# Surrogate-model predictions for real and hypothetical materials (not first-principles results)

Tb9Ce2Sb4AsO22 (space group P-1) | ML-HSE (remark: 4f levels left out) | predicted electronic band gap 2.07 eV
monoclinic BiMgSc2O6 (space group C2/c) | ML-r²SCANh | static dielectric constant κ 17.2
orthorhombic Na2BaCl4 (space group Cmcm), (011)-oriented surface | ML-r²SCAN | ionization energy 7.20 eV
monoclinic MnNi4Ge (space group C2/m), (112)-oriented surface | ML-r²SCAN | work function Φ 4.73 eV
monoclinic SrScH5 (space group C2/c), (110)-oriented surface | ML-r²SCAN+rVV10 | ionization energy 5.31 eV
amorphous SiO2/HfO2 with an oxide layer of 75% Al and 25% Nd | ML-r²SCAN (remark: a learned potential made the glass; this method failed a lab check; the HfO2 is largely crystalline) | threshold voltage shift -0.125 V
Fe11Sn5 (space group P1) | ML-GGA-PBEsol | electrical resistivity at 300 K 53 μΩ cm
SiO2/HfO2 (amorphous, oxide dipole layer with Nb/In = 75/25) | ML-r²SCAN (remark: a learned potential made the glass; this method failed a lab check; the HfO2 is largely crystalline) | threshold voltage shift -0.177 V
tetragonal Er2Be2GeO7 (space group P-421m), T = 300 K | ML-r²SCAN | isotopically pure κph 4.3 W/m-K
rhombohedral KY(SiO3)2 (space group R-3) | ML-HSE | predicted electronic band gap 6.59 eV
amorphous Ti52Co48 oxide | ML-r²SCAN+rVV10 (remark: a learned potential made the glass) | energy of formation from the elements -2.65 eV per atom
Cr2CSe2 (space group R-3m) | ML-r²SCAN+rVV10 | E_f -0.33 eV per atom
Ca4RuSn (space group C2/c), (100) surface | an ML model of the study of adsorption in HSE06+D4 (starting from r²SCAN's structures) | H* adsorption energy ΔE_ads (hybrid DFT, HSE06+D4) -0.80 eV
amorphous Zn54Si33Ir13 oxide | ML-r²SCAN with HSE06's shift (remark: a learned potential made the glass; this method failed a lab check) | predicted optical band gap Eg from the Tauc plot 3.81 eV
trigonal silicon nitride (Si3N4) (space group P31c), Nb substitutional on Si | ML-DD-RSH-CAM (remark: further charges may be stable) | E(0/1-) - E_VBM 5.02 eV
junction between β-Al1.25In0.25Ga0.5O3 and β-(Al0.25Ga0.75)2O3 grown on β-Al0.75Ga1.25O3(010) | an ML model of a dielectric-dependent hybrid with spin–orbit coupling (remark: this method failed a lab check) | VBO (β-Al1.25In0.25Ga0.5O3 relative to β-Al0.5Ga1.5O3) -0.20 eV
In3AlP4 (space group P-43m), P on Al's site | ML-r²SCAN with HSE06 band edges (remark: further charges may be stable) | E(1+/0) - E_VBM 1.27 eV
cubic PdCuTi2 (space group Fm-3m), (211)-oriented surface | ML-r²SCAN | surface energy 1.88 J m-2
LaVN2 (space group I-42d), (110) surface | ML-LDA | surface energy 1.36 J m-2
SiO2/HfO2 (amorphous, oxide dipole layer with V/Tm = 50/50) | ML-r²SCAN (remark: a learned potential made the glass; this method failed a lab check; the HfO2 is largely crystalline) | threshold voltage shift -0.135 V
monoclinic RhRuTe4 (space group P21/c), (100)-oriented surface | ML-r²SCAN+rVV10 | work function Φ 4.76 eV
C10H10S8 (space group P-1) | ML-r²SCAN+rVV10 | shear modulus 5.8 GPa
IrMgGe3 (space group P3121) | ML-r²SCAN | shear modulus 52 GPa
37Al2O3-18.5La2O3-31.9HfO2-12.6Y2O3 glass (mol%) | ML-r²SCAN+rVV10 (remark: a learned potential made the glass) | elastic modulus (E) 115 GPa
triclinic AgZrGe2O7 (space group P-1) | ML-r²SCAN | electron effective mass 11.4 m_0
amorphous Sb37Si29As34 | an ML model of a learned potential | dens. 4.88 g/cm³
tetragonal CsTlPb2I4Br2 (space group I4/mcm) | ML-r²SCAN+rVV10 | electron effective mass 0.33 m_0
orthorhombic Ru2CuSn (space group Ama2) | ML-r²SCAN | bulk modulus B 209 GPa
orthorhombic RbCu(CO3)F (space group Pmc21) | ML-r²SCAN | effective mass of holes 2.14 m_0
IrF3(10-11)/BaSrTi2O6(110) [perovskite (100)] stack | ML-r²SCAN+rVV10 (remark: this method failed a lab check) | work of separation 2.08 J m-2
hexagonal InZr3As2 (space group P63/mmc), (20-21)-oriented surface | ML-r²SCAN | work function Φ 3.77 eV
tetragonal TiSn2In5 (space group I4/mmm) | ML-r²SCAN | plasma frequency ωp 4.81 eV